{"formula": "Li2CuAs(100) surface", "sg": "#216", "xc": "ML-DFT (r2SCAN)", "surface energy per unit area [J m⁻²]": 0.7}